In place of calculations or measurements, all entries below give a machine-learned model's estimate of what the named method would yield. Some random noise has been added.

Turning to β-YF3-type YF3(010) covered first with C impurities at 8.4e14 cm⁻² and then with La(001) (remark: not checked against measurements), the ML-estimated r2SCAN work of separation after relaxation amounts to 0.8 J/m2.
Note that the ML-estimated r2SCAN interface segregation energy (lowest-energy interface site minus semiconductor bulk site) for the TiAl (L10)/Si(111) heterointerface hosting a single Cl interstitial (remark: an idealized interface) is about -3.1 eV.
In ML-estimated HSE06, the pair binding energy (neutral charge states, negative if unbound) associated with a pair of adjacent defects in SiGe comprising a single La atom replacing Si and an extra Co atom between lattice sites is 2.08 eV.
The predicted pair binding energy for one Se atom in place of a host O atom adjacent to a single Ta interstitial in monoclinic ZrO2 (remark: all defects neutral), using ML-estimated HSE06, is 0.0 eV.
Checked the ML-estimated HSE06 pair binding energy (neutral charge states, negative if unbound) for a defect pair in ZnO (P63mc) with the Cd-on-Zn substitution next to Ta at an interstitial site and got about 1.03 eV.
For reference, the ML-estimated HSE06 binding energy (cost of moving the two defects far apart, all species neutral) for an extra Hf atom between lattice sites in the first coordination shell of Mn at an interstitial site in diamond is 5.8 eV.
For the neutral-pair binding energy (positive when the pair is more stable than its separate neutral parts) of the first-neighbour pair formed by Pt occupying one Ge site and the Si monovacancy in SiGe, ordered as zinc blende (the real alloy is random), ML-estimated HSE06 yields 1.4 eV.
With ML-estimated HSE06, the defect binding energy (pair and separate parts all uncharged, positive means bound) for the O_Ge substitutional defect and one Bi atom in place of a host Ge atom on neighbouring sites in germanium is about 1.5 eV.
The table lists the ML-estimated r2SCAN+rVV10 relaxed work of separation for Ni(001) on TaN(001) (rock salt structure) with 1.0e15 atoms/cm² of Cl where the two meet (remark: this method has passed no lab check, and failed one on pairs that react) as 1.06 J/m².
The ML-estimated HSE06 number for the pair binding strength (energy by which the neutral pair lies below its separate neutral constituents) of the first-neighbour pair formed by interstitial Nb and Bi occupying one O site in wurtzite BeO is 5.9 eV.
Within ML-estimated HSE06, the binding energy (neutral pair relative to its separate neutral parts, positive if bound) for wurtzite ZnO containing a single P atom replacing O and As on the O sublattice as nearest neighbours comes to 1.17 eV.
The table lists the ML-estimated HSE06 defect-pair binding energy for one Pt atom in place of a host W atom and C at a site normally held by W side by side in bulk 2H-WSe2 (remark: all defects neutral) as 1.57 eV.
The ML-estimated r2SCAN relaxed work of separation for the Au(001)/CuAl2-type Ta2B(101) boundary decorated with Al at 1/4 monolayer coverage (remark: not checked against measurements) is 2.9 J/m².
Density functional theory with ML-estimated r2SCAN puts the best-site segregation energy (interface minus semiconductor interior) for the S interstitial at the plane of contact between Na (bcc) and Si(001) (remark: an idealized interface) at about -4.76 eV.
The ML-estimated HSE06 data give the trapping energy (energy released when the neutral cluster binds one more neutral interstitial) for a vacancy whose nearest neighbours include three Sn in silicon after capturing an interstitial Zr atom as 1.9 eV.
For 4H-SiC containing the Fe_i defect and Sr on the Si sublattice as nearest neighbours, the defect binding energy (pair and separate parts all uncharged, positive means bound) at the ML-estimated HSE06 level of theory is 3.15 eV.
